P4$_{2}$/mnm GeO$_{2}$ (100) deposited on I-42d CuGaS$_{2}$ (101) was studied in ML-r²SCAN+rVV10 with HSE06 band edges, where its valence band offset of GeO$_{2}$ with respect to CuGaS$_{2}$ equals -3.13 eV.

Within ML-r²SCAN+rVV10 with HSE06 band edges, Fm-3m KI (110) deposited on F-43m Li$_{2}$AgSb (100), fit 3 is found to have a valence band offset of KI with respect to Li$_{2}$AgSb of -4.24 eV.

Within ML-r²SCAN+rVV10 with HSE06 band edges, Pnma K2SO4(100) on I-42m Zr3GeO8(101) is found to have a valence band offset of K$_{2}$SO$_{4}$ with respect to Zr$_{3}$GeO$_{8}$ of -1.01 eV.

I-42d CuGaS2(101) on Pnma SnSe(100) was studied in ML-r²SCAN+rVV10 with HSE06 band edges, where its valence band offset of CuGaS$_{2}$ with respect to SnSe equals -0.55 eV.

I-42d ZnSnAs$_{2}$ (110) deposited on P6$_{3}$/mmc BN (0001) was studied in ML-r²SCAN+rVV10 with HSE06 band edges, where its valence band offset of ZnSnAs$_{2}$ with respect to BN equals 1.68 eV.

Within ML-r²SCAN+rVV10 with HSE06 band edges, R-3m Ba$_{2}$NF (0001) deposited on Imma MgB$_{7}$ (011) is found to have a valence band offset of Ba$_{2}$NF with respect to MgB$_{7}$ of 0.42 eV.

Within ML-r²SCAN+rVV10 with HSE06 band edges, P4/ncc Sr$_{3}$SiO$_{5}$ (110) deposited on R-3c CaCO$_{3}$ (10-14) is found to have a valence band offset of Sr$_{3}$SiO$_{5}$ with respect to CaCO$_{3}$ of 1.80 eV.

F-43m BAs(100) on P-3m1 TiS2(0001) was studied in ML-r²SCAN+rVV10 with HSE06 band edges, where its valence band offset of BAs with respect to TiS$_{2}$ equals 0.03 eV.